Estimated by a model fitted to DFT

Compound	System	Functional	Diffusion barrier [eV]
AlN	Bi_i in charge state +3, wurtzite	ML-r2SCAN	1.73